Surrogate-model predictions

- wurtzite GaN (P63mc), La occupying one Ga site directly beside a single Mn interstitial: estimated HSE06 binding energy (positive if they attract) (Fermi level at mid-gap) 0.29 eV
- Si3N4 (P63/m), 0 state of Zn(i), β-phase: ML-predicted HSE06 migration enthalpy 0.13 eV
- 2H-WSe2, complex of substitutional Mg on the W site and the O-on-Se substitution at nearest-neighbour separation: ML-predicted HSE06 (remark: shallow levels aren't counted) location of ε(-1/-2) above the valence band edge 0.68 eV
- polar orthorhombic HfO2, nearest-neighbour pair of Ti at a site normally held by Hf and one W atom in place of a host Hf atom: ML-predicted HSE06 (remark: shallow levels aren't counted) transition level above valence band (-1/-2) 4.9 eV
- zinc-blende SiGe, K_i interstitial paired with an O interstitial, an ordered alloy: ML-predicted HSE06 energy released by the reaction K_i(+1) + O_i(0) → K_i–O_i(+1) 0.35 eV
- 4H-SiC (P63mc), Cl on C's site next to Sc on Si's site: ML-HSE06 (remark: shallow levels aren't counted) transition level above valence band (+2/+1) 2.3 eV
- monoclinic ZrO2, Ca on Zr's site next to Hf on Zr's site: ML-HSE06 binding energy (positive if they attract) (between neutral defects) 0.02 eV
- h-BN (P63/mmc), nearest-neighbor pair of a Br_N substitution and an Al atom occupying a B site: ML-predicted HSE06 binding energy (positive if they attract) (Al_B(0) + Br_N(+2) → Al_B–Br_N(+2)) 0.66 eV